Estimates, from a fitted model

# ML-estimated elastic constant C11 [GPa]; ML-estimated volume per atom [Å^3]; ML-estimated linear coefficient of thermal expansion [10⁻⁶/K]
CdZn2RbAs4F27 42, 14.13, 21.6
Au4Hg3In2 100, 20.5, 22.9
Fd-3m Ir0.1C0.9 450, 8.96, 3.6
Ba5H3F7 78, 19.13, 19.4
I4/mmm Au4CoSm2Ge2 150, 18.98, 15.0
La2CaN4O14 70, 12.92, 20.4
Ni0.1Au0.9 200, 16.33, 15.0
InLu 80, 25.2, 17.6